However they are worded, all statements below give machine-learned estimates of the named method's results, not calculations or measurements. Some random noise has been added.

At the surrogate r2SCAN meta-GGA level, the segregation energy (energy change on moving the dopant from inside the semiconductor to its most stable interface site) for a substitutional Be atom sitting between the ZrRh3 film and the Ge (110) surface (remark: an idealized interface) is about -1.1 eV.
At the surrogate r2SCAN meta-GGA level, the segregation energy (best interface site versus semiconductor bulk, negative values favour pile-up) for a single Ag interstitial at the interface between Ni2Si and SiGe (100) (remark: an idealized interface) is about -2.4 eV.
For a system consisting of a single In atom replacing Si at the WSi2 (MoSi2 type)/SiGe (100) interface (remark: an idealized interface), the surrogate r2SCAN meta-GGA segregation energy (minimum dopant energy over interface sites minus its energy within the semiconductor) is about -0.6 eV.
The table lists the surrogate r2SCAN meta-GGA interfacial dopant segregation energy for interstitial Li at the plane of contact between GdSi2 and Si (110) (remark: an idealized interface) as -0.87 eV.
In the case of an interface between TaN and Si (111) containing Te on a host lattice site (remark: an idealized interface), the best-site segregation energy from surrogate r2SCAN meta-GGA is -0.82 eV.
In the case of an interstitial Cl atom at an interface site in the amorphous Ga2O3/Si3Ge (001) stack (remark: an idealized interface; a learned potential made the glass), the segregation energy (negative when the best interface site is more stable than a site inside the semiconductor) from surrogate r2SCAN meta-GGA is -2.35 eV.
The surrogate r2SCAN meta-GGA number for the interface segregation energy of the Ru_i defect at the interface between Pd and SiGe (110) (remark: an idealized interface) is about -2.43 eV.
The short answer is that the surrogate r2SCAN meta-GGA dopant segregation energy (best interface site relative to the semiconductor interior, negative if the interface is preferred) for a single Cr interstitial sitting between the Ni3Ge film and the Ge (110) surface (remark: an idealized interface) is -2.7 eV.
The surrogate r2SCAN meta-GGA solute segregation energy (energy with the dopant at its preferred interface site less that with it in the semiconductor) for vanadium at an interstitial site at the interface between Ni and Si (100) (remark: an idealized interface) is -2.78 eV.
Based on surrogate r2SCAN meta-GGA, the bulk-to-interface transfer energy (dopant energy at the best interface site minus that in the semiconductor) for an interface between Ag and Ge (110) containing As occupying one Ge site (remark: an idealized interface) is estimated at -0.98 eV.
The surrogate r2SCAN meta-GGA segregation energy (dopant energy at the best interface site minus that inside the semiconductor) for Mg occupying one Ge site at the interface of Ge (100) with an overlayer of Ni3Ge (remark: an idealized interface) is -2.54 eV.
Applied to substitutional Zn on the Si site at the interface between Sb and Si (111) (remark: an idealized interface), surrogate r2SCAN meta-GGA gives the segregation energy as -0.87 eV.
Within surrogate r2SCAN meta-GGA, the minimum segregation energy (interface minus semiconductor interior, at the most favourable site) for As substituting for Si at the interface of Si (100) with an overlayer of PtIn2 (remark: an idealized interface) comes to about -1.0 eV.
